| compound | symmetry | functional | remark | highest optical phonon frequency at Γ [cm-1] |
|---|---|---|---|---|
| monoclinic Ag₂Fe₂TeSe₃ | C2 | ML-r2SCAN+rVV10 | without LO-TO splitting | 260 |
| Na2RhF8 | C2/m | ML-PBEsol+U | without LO-TO splitting | 697 |
| BaDy2S4 | Pnma | ML-HSE06 | without LO-TO splitting | 332 |
| orthorhombic MgBeTe₂ | Pmn2₁ | ML-r2SCAN+rVV10 | without LO-TO splitting | 467 |
| tetragonal BaNd₂Sc₂O₇ | P4₂/mnm | ML-r2SCAN | without LO-TO splitting | 706 |
| rhombohedral magnesium bromide | R3̄m | ML-r2SCAN+U+rVV10 | without LO-TO splitting | 299 |
| orthorhombic Zn₃NbAs₃O | Pnma | ML-r2SCAN+rVV10 | without LO-TO splitting | 646 |
| monoclinic stannous sulfate | P2₁/m | ML-r2SCAN | without LO-TO splitting | 1194 |
| Sc3Pd4Sb4 | I-42m | ML-r2SCAN | without LO-TO splitting | 232 |
| trigonal Ir₂In₃ | P3̄m1 | ML-r2SCAN | without LO-TO splitting | 184 |
| orthorhombic CsInH₄ | Pnma | ML-r2SCAN | without LO-TO splitting | 1787 |
| cubic lithium triniobate | Ia3̄ | ML-HSE06 | without LO-TO splitting | 928 |
| rhombohedral Na₉Nb₄Ag₃BiRhO₂₀ | R3m | ML-r2SCAN | without LO-TO splitting | 773 |
| tetragonal Ca₂OTe | P4/nmm | ML-r2SCAN+rVV10 | without LO-TO splitting | 474 |
| Nb2Ga2Ru3SO16 | P-1 | ML-r2SCAN | without LO-TO splitting | 945 |
| rhombohedral CsBe₂GaF₈ | R3̄m | ML-r2SCAN | without LO-TO splitting | 919 |
| orthorhombic ZnInON | Pca2₁ | ML-r2SCAN | without LO-TO splitting | 608 |
| InLaNiCl6 | P312 | ML-r2SCAN+U | without LO-TO splitting | 264 |
| rhombohedral AmTlSn₃S₇ | R3̄m | ML-r2SCAN+rVV10 | without LO-TO splitting | 313 |
| rhombohedral Ba₄RuS₆ | R3̄c | ML-r2SCAN | without LO-TO splitting | 309 |
| monoclinic Ca₃W₂O₉ | P2₁/m | ML-HSE06 | without LO-TO splitting | 945 |
| Cs2TeSe3 | P-3 | ML-r2SCAN+rVV10 | without LO-TO splitting | 248 |
| cubic La₃O₄ | I4̄3d | ML-r2SCAN+rVV10 | without LO-TO splitting | 418 |
| trigonal Cs₃NaCd₂F₉ | P3̄m1 | ML-r2SCAN | without LO-TO splitting | 418 |